Estimated by a model fitted to DFT

Calculations on Fm-3m Rh(100) on Pnnm InS(100) with estimated r2SCAN+rVV10 (remark: this method failed a lab check: work of separation) yield a work of separation of 2.4 J/m².
With estimated r2SCAN+rVV10, we obtain for Ga(010) on top of WC-terminated ζ-Fe2N-structured W2C(110) (remark: this method has passed no lab check, and failed one on pairs that react) a work of separation of 3 J/m².
Calculations on Fm-3m Co2MnGa(100) on P4_2/mnm MgF2(100) with estimated r2SCAN+rVV10 (remark: this method failed a lab check: work of separation) yield a work of separation of 0.6 J/m².
With estimated r2SCAN+rVV10, we obtain for Pm-3m Sc3InN(110) on Fm-3m ZrO2(110) (remark: this method failed a lab check: work of separation) a work of separation of 2.6 J/m².
With estimated r2SCAN+rVV10, we obtain for P-3m1 HfTe2(0001) on Pm-3m Ti3InN(111) a work of separation of 1.1 J/m².
Calculations on Pm-3m NdHg(111) on Fm-3m HfC(100) with estimated r2SCAN+rVV10 yield a work of separation of 1.7 J/m².
With estimated r2SCAN+rVV10, we obtain for Fm-3m MnO(100) on F-43m LiAlSi(110) a work of separation of 1.1 J/m².
Calculations on Cu(001) on top of Ta-terminated 211 MAX-structured Ta2AlC(0001) with estimated r2SCAN+rVV10 (remark: this method has passed no lab check, and failed one on pairs that react) yield a work of separation of 4.6 J/m².
With estimated r2SCAN+rVV10, we obtain for Fm-3m Rb2Se(111) on R-3 ZnPdF6(0001) a work of separation of 1.1 J/m².
With estimated r2SCAN+rVV10, we obtain for Fm-3m Al(110) on Fm-3m Co(111) a work of separation of 3.4 J/m².
Calculations on I4/mmm TaNi2(001) on P6_3/mmc Hf(10-10) with estimated r2SCAN+rVV10 yield a work of separation of 4.6 J/m².
With estimated r2SCAN+rVV10, we obtain for P6/mmm SrPd5(10-10) on Pm-3m ScRh3(100) a work of separation of 3.7 J/m².
With estimated r2SCAN+rVV10, we obtain for Pm-3m SrHg(100) on Fm-3m K2O(111) (remark: this method failed a lab check: work of separation) a work of separation of 0.5 J/m².
Calculations on Fm-3m PtSn2(111) on Fm-3m NaF(100) with estimated r2SCAN+rVV10 (remark: this method failed a lab check: work of separation) yield a work of separation of 0.3 J/m².
With estimated r2SCAN+rVV10, we obtain for Fm-3m Pb(111) on I4/mmm WSi2(110) a work of separation of 1.7 J/m².
Calculations on Fm-3m Rh(110) on Cmcm YSi(010) with estimated r2SCAN+rVV10 yield a work of separation of 4.5 J/m².
Calculations on W(110) on top of WSi-terminated W5Si3-structured W5Si3(110) with estimated r2SCAN+rVV10 (remark: this method has passed no lab check, and failed one on pairs that react) yield a work of separation of 5.1 J/m².
Calculations on Os(0001) on top of β-NaFeO2-structured LiGaO2(100) with estimated r2SCAN+rVV10 (remark: this method failed a lab check: a work of adhesion's change between two substrates) yield a work of separation of 2 J/m².
With estimated r2SCAN+rVV10, we obtain for Ni(001) on top of FeB-structured ZrSi(111) (remark: this method has passed no lab check, and failed one on pairs that react) a work of separation of 4.1 J/m².
With estimated r2SCAN+rVV10, we obtain for P-6m2 ZrTe(11-20) on Pnma ZrPtGe(101) a work of separation of 2.1 J/m².
Calculations on I4/mcm W2B(001) on Fd-3m YNi2(100) with estimated r2SCAN+rVV10 yield a work of separation of 4.6 J/m².
Calculations on P63/mmc Pt2Si3(0001) on P63/mmc Pt2B(0001) with estimated r2SCAN+rVV10 yield a work of separation of 3.4 J/m².
Calculations on I4/mcm Mo2B(001) on Pm-3m ScAl3(100) with estimated r2SCAN+rVV10 yield a work of separation of 4.6 J/m².
Calculations on P63mc CdSe(11-20) on P-1 HfZrO4(001) [baddeleyite (001)] with estimated r2SCAN+rVV10 yield a work of separation of 0.8 J/m².